About these data: all values are estimated by a machine-learned model of the named method and are neither calculated nor measured. Some random noise has been added.

The ML-predicted DFT-r2SCAN data give the segregation energy (dopant energy at the best interface site minus that inside the semiconductor) for Bi substituting for Si in the interfacial region of PdCu3/Si(111) (remark: an idealized interface) as -1.6 eV.
In the ML-predicted DFT-r2SCAN description of an interface between ZrSi (FeB type) and Ge(001) containing one Al atom in an interstitial position (remark: an idealized interface), the segregation energy (negative when the best interface site is more stable than a site inside the semiconductor) is -2.99 eV.
The ML-predicted DFT-r2SCAN data give the energy of segregation (dopant at the optimal interface site minus dopant in the semiconductor) for one Mn atom in an interstitial position at the junction of Pd and Si(110) (remark: an idealized interface) as -2.2 eV.
For an extra Ni atom between lattice sites located at the Ge(001)/FeGe boundary (remark: an idealized interface), ML-predicted DFT-r2SCAN gives the best-site segregation energy as -1.23 eV.
For NiSi (MnP type) on Ge(111) with the Zr interstitial at the interface (remark: an idealized interface), we find the ML-predicted DFT-r2SCAN segregation energy (minimum dopant energy over interface sites minus its energy within the semiconductor) to be -2.5 eV.
For the segregation energy (best interface site versus semiconductor bulk, negative values favour pile-up) of TiRu on Si(001) with Mo at an interstitial site at the interface (remark: an idealized interface), ML-predicted DFT-r2SCAN yields about -2.4 eV.
In the case of a single W interstitial at the buried interface of TiAl2 (relaxed from COD 1528043)-covered Si(001) (remark: an idealized interface), the segregation energy per dopant atom from ML-predicted DFT-r2SCAN is -2.4 eV.
ML-predicted DFT-r2SCAN dopant segregation energy (positive if the dopant prefers the semiconductor interior to every interface site) for As substituting for Si sitting between the Zn film and the Si(111) surface (remark: an idealized interface): -1.2 eV.
The table lists the ML-predicted DFT-r2SCAN solute segregation energy (energy with the dopant at its preferred interface site less that with it in the semiconductor) for an interface between Er2Pt (relaxed from COD 1524412) and Si(001) containing Te on a host lattice site (remark: an idealized interface) as -2.71 eV.
For the solute segregation energy (energy with the dopant at its preferred interface site less that with it in the semiconductor) of Zr5Ge3 on SiGe(110) with a single Zn atom replacing Si at the interface (remark: an idealized interface), ML-predicted DFT-r2SCAN yields about -1.20 eV.
Here the bulk-to-interface segregation energy for an interface between V2B3 and Si(001) containing B at an interstitial site (remark: an idealized interface) is given by ML-predicted DFT-r2SCAN as -4.4 eV.
The ML-predicted DFT-r2SCAN segregation energy (minimum dopant energy over interface sites minus its energy within the semiconductor) for interstitial Ag at an interface site in the PdGe/Si(001) stack (remark: an idealized interface) is -2.1 eV.
Question: For a single Mg atom replacing Si in the interfacial region of Ti5Si3/SiGe(001) (remark: an idealized interface), what is the interface segregation energy (lowest-energy interface site minus semiconductor bulk site) in ML-predicted DFT-r2SCAN? Answer: -2.32 eV.
ML-predicted DFT-r2SCAN | an interface between amorphous Al2O3 and Si(001) containing an interstitial Ti atom (remark: an idealized interface; a learned potential made the glass) | segregation energy (minimum dopant energy over interface sites minus its energy within the semiconductor) | -0.62 eV
Method: ML-predicted DFT-r2SCAN; property: segregation energy (negative when the best interface site is more stable than a site inside the semiconductor); structure: Mo at an interstitial site at an interface site in the Eu/SiGe(001) stack (remark: an idealized interface); value: -2.4 eV.
This section concerns the CrGe (FeSi type)/Si(111) interface with P substituting for Si (remark: an idealized interface), whose segregation energy (final minus initial energy as the dopant leaves the semiconductor interior for the best interface site) in ML-predicted DFT-r2SCAN is -1.0 eV.
In the case of the amorphous Ga2O3/Si(001) interface with Al occupying one Si site (remark: an idealized interface; a learned potential made the glass), the segregation energy from ML-predicted DFT-r2SCAN is -0.5 eV.
The ML-predicted DFT-r2SCAN interfacial dopant segregation energy for an extra Pd atom between lattice sites where NiSi2 meets Ge(111) (remark: an idealized interface) is -1.07 eV.
